Output of a DFT surrogate for materials that may not exist.

Within ML-r2SCAN+rVV10, orthorhombic HfP2S7(101) surface in Fddd (from the bulk band edges) is found to have an ionisation energy of 6.5 eV.
The (001) surface of LiYO2 in C2/c (from the bulk band edges) was studied in ML-DFT-HSE06, where its ionisation energy equals 5.8 eV.
Within ML-DFT-HSE06, monoclinic Fe2P3O10(201) surface in P21/m (from the bulk band edges) is found to have an ionisation energy of 7.1 eV.
Within ML-r2SCAN+U, triclinic Co2As3O10(01-1) surface in P-1 (from the bulk band edges) is found to have an ionisation energy of 7.8 eV.
monoclinic Ca3UP4(001) surface in P2/c (from the bulk band edges) was studied in ML-DFT-r2SCAN, where its ionisation energy equals 3.9 eV.
orthorhombic TlYHgTe3(111) surface in Cmcm (from the bulk band edges) was studied in ML-DFT-r2SCAN, where its ionisation energy equals 4.8 eV.
Within ML-DFT-HSE06, monoclinic CaP2O6(110) surface in C2/c (from the bulk band edges) is found to have an ionisation energy of 8.8 eV.
rhombohedral HfNBr(01-12) surface in R-3m (from the bulk band edges) was studied in ML-DFT-HSE06, where its ionisation energy equals 6.6 eV.
The (0001) surface of Mg3N2 in R-3c (from the bulk band edges) was studied in ML-DFT-HSE06, where its ionisation energy equals 5.1 eV.
Within ML-DFT-HSE06, rhombohedral Na3Sc2I9(01-12) surface in R-3c (from the bulk band edges) is found to have an ionisation energy of 6.8 eV.
cubic Cu3VS4(100) surface in P-43m (from the bulk band edges) was studied in ML-DFT-r2SCAN, where its ionisation energy equals 4.5 eV.
cubic CaLaAsTe(100) surface in F-43m (from the bulk band edges) was studied in ML-r2SCAN+rVV10, where its ionisation energy equals 4.4 eV.
Within ML-DFT-HSE06, rhombohedral Mg3As2(11-23) surface in R-3c (from the bulk band edges) is found to have an ionisation energy of 4.6 eV.
triclinic Sr8Hf7Ag16SnS32(01-1) surface in P-1 (from the bulk band edges) was studied in ML-DFT-HSE06, where its ionisation energy equals 5.7 eV.
tetragonal Ga2SiTe(101) surface in I-42d (from the bulk band edges) was studied in ML-DFT-HSE06, where its ionisation energy equals 4.8 eV.
Within ML-r2SCAN+U, monoclinic VRhF5(001) surface in C2/c (from the bulk band edges) is found to have an ionisation energy of 6.0 eV.
triclinic CuInAsO3I(100) surface in P-1 (from the bulk band edges) was studied in ML-DFT-HSE06, where its ionisation energy equals 5.9 eV.
monoclinic C9H16N2O4S(100) surface in P21 (from the bulk band edges) was studied in ML-DFT-HSE06, where its ionisation energy equals 6.2 eV.
The (131) surface of In2CrTeO8 in Cmmm (from the bulk band edges) was studied in ML-DFT-HSE06, where its ionisation energy equals 7.7 eV.
Within ML-DFT-r2SCAN, cubic Na3TaO4(100) surface in Fm-3c (from the bulk band edges) is found to have an ionisation energy of 5.3 eV.
orthorhombic Tm(SeO3)Cl(010) surface in Pnma (from the bulk band edges) was studied in ML-DFT-HSE06 (remark: 4f levels left out), where its ionisation energy equals 8.5 eV.
monoclinic Ga7BSe20(010) surface in Cm (from the bulk band edges) was studied in ML-DFT-r2SCAN, where its ionisation energy equals 5.5 eV.
Within ML-DFT-HSE06, tetragonal Rb3SbO4(103) surface in I-42m (from the bulk band edges) is found to have an ionisation energy of 4.9 eV.
The (102) surface of CuMg2ScS4 in I-42m (from the bulk band edges) was studied in ML-DFT-r2SCAN, where its ionisation energy equals 5.5 eV.
The (100) surface of Ga2O3 in Pbcn (from the bulk band edges) was studied in ML-DFT-HSE06, where its ionisation energy equals 7.9 eV.
Within ML-DFT-r2SCAN, the (012) surface of GaTiAsO6 in Pc (from the bulk band edges) is found to have an ionisation energy of 8.0 eV.
monoclinic CaAs2O6(100) surface in C2/c (from the bulk band edges) was studied in ML-DFT-HSE06, where its ionisation energy equals 9.4 eV.
monoclinic Sr2MoS5(100) surface in C2/c (from the bulk band edges) was studied in ML-DFT-r2SCAN, where its ionisation energy equals 5.0 eV.
Within ML-DFT-HSE06, orthorhombic YCuO2(101) surface in Pnma (from the bulk band edges) is found to have an ionisation energy of 4.7 eV.
Within ML-r2SCAN+rVV10, orthorhombic Ag2InPSe4(100) surface in Pmn21 (from the bulk band edges) is found to have an ionisation energy of 5.4 eV.
monoclinic Sr2Hf3O8(110) surface in C2/m (from the bulk band edges) was studied in ML-DFT-r2SCAN, where its ionisation energy equals 6.1 eV.
The (110) surface of Li6O(NbO4)Br in F-43m (from the bulk band edges) was studied in ML-DFT-HSE06, where its ionisation energy equals 7.3 eV.